Q: What does ML-r²SCAN give for Ge$_{5}$NiSc$_{2}$Ta$_{8}$ (P3m1, no. 156)?
A: The electronic density of states at the Fermi level N(E$_{F}$) is 0.427 per eV per atom.

Q: What does ML-r²SCAN give for AlFe$_{5}$Hf$_{5}$Te$_{7}$ (P1, no. 1)?
A: The electronic density of states at the Fermi level N(E$_{F}$) is 0.252 per eV per atom.

Q: What does ML-r²SCAN give for GeNb$_{6}$Sb (Pm$\bar{3}$, no. 200)?
A: The electronic density of states at the Fermi level N(E$_{F}$) is 1.07 per eV per atom.

Q: What does ML-r²SCAN give for BaPd$_{6}$Sn$_{12}$ (R$\bar{3}$m, no. 166)?
A: The electronic density of states at the Fermi level N(E$_{F}$) is 0.374 per eV per atom.

Task: estimate the ML-r²SCAN result for HfP$_{2}$SSr (I$\bar{4}$m2, no. 119).
Answer: electronic density of states at the Fermi level N(E$_{F}$) 0.184 per eV per atom

Task: estimate the ML-r²SCAN result for Ge$_{4}$Ni$_{3}$PdScTi$_{2}$ (Pm, no. 6).
Answer: electronic density of states at the Fermi level N(E$_{F}$) 0.464 per eV per atom

Q: What does ML-r²SCAN give for BCo$_{6}$Si$_{2}$ (P$\bar{6}$2m, no. 189)?
A: The electronic density of states at the Fermi level N(E$_{F}$) is 0.500 per eV per atom.

Task: estimate the ML-r2SCAN+rVV10 result for BaHfSb$_{2}$ (R$\bar{3}$m, no. 166).
Answer: electronic density of states at the Fermi level N(E$_{F}$) 0.164 per eV per atom

Q: What does ML-r2SCAN+rVV10 give for CuPtS$_{4}$ (P2$_{1}$/c, no. 14)?
A: The electronic density of states at the Fermi level N(E$_{F}$) is 0.421 per eV per atom.

Task: estimate the ML-r²SCAN result for Li$_{3}$PdTe$_{2}$ (P$\bar{3}$, no. 147).
Answer: electronic density of states at the Fermi level N(E$_{F}$) 0.327 per eV per atom

Q: What does ML-r²SCAN give for V6Ir26Rh13 (P-1)?
A: The electronic density of states at the Fermi level N(E$_{F}$) is 0.81 per eV per atom.

Q: What does ML-r²SCAN give for AcSe$_{4}$Y$_{2}$ (Cmcm, no. 63)?
A: The electronic density of states at the Fermi level N(E$_{F}$) is 0.310 per eV per atom.

Task: estimate the ML-r²SCAN result for Er$_{2}$InSr (Fm$\bar{3}$m, no. 225).
Answer: electronic density of states at the Fermi level N(E$_{F}$) 0.82 per eV per atom

Task: estimate the ML-r²SCAN result for YMgEu2 (Pnma).
Answer: electronic density of states at the Fermi level N(E$_{F}$) 0.98 per eV per atom

Task: estimate the ML-r²SCAN result for AgAl$_{7}$Fe$_{5}$La$_{4}$Mg$_{2}$ (Cmmm, no. 65).
Answer: electronic density of states at the Fermi level N(E$_{F}$) 0.458 per eV per atom

Q: What does ML-r²SCAN give for B$_{3}$CoMg (Cmcm, no. 63)?
A: The electronic density of states at the Fermi level N(E$_{F}$) is 0.235 per eV per atom.

Q: What does ML-r²SCAN give for Rh$_{2}$Sc$_{2}$Sn (P4/mbm, no. 127)?
A: The electronic density of states at the Fermi level N(E$_{F}$) is 0.645 per eV per atom.

Q: What does ML-r²SCAN give for Co$_{2}$Pt$_{5}$W$_{2}$ (P$\bar{1}$, no. 2)?
A: The electronic density of states at the Fermi level N(E$_{F}$) is 0.645 per eV per atom.

Task: estimate the ML-r²SCAN result for niobium germanium carbide (P6$_{3}$/mmc, no. 194).
Answer: electronic density of states at the Fermi level N(E$_{F}$) 0.353 per eV per atom

Task: estimate the ML-r²SCAN result for Sc6Ta2C7 (P4/mmm).
Answer: electronic density of states at the Fermi level N(E$_{F}$) 0.245 per eV per atom

Task: estimate the ML-r²SCAN result for C$_{4}$Ga$_{4}$Ge$_{3}$Nb$_{6}$W$_{6}$ (P4$_{2}$/mmc, no. 131).
Answer: electronic density of states at the Fermi level N(E$_{F}$) 0.413 per eV per atom

Task: estimate the ML-r2SCAN+U result for BaCo$_{2}$InMn$_{7}$O$_{17}$ (F$\bar{4}$3m, no. 216).
Answer: electronic density of states at the Fermi level N(E$_{F}$) 0.157 per eV per atom

Task: estimate the ML-r²SCAN result for Bi$_{2}$HfSc (R$\bar{3}$m, no. 166).
Answer: electronic density of states at the Fermi level N(E$_{F}$) 0.571 per eV per atom

Q: What does ML-r²SCAN give for Ba$_{2}$CuGa$_{3}$Pd$_{4}$ (P$\bar{4}$m2, no. 115)?
A: The electronic density of states at the Fermi level N(E$_{F}$) is 0.480 per eV per atom.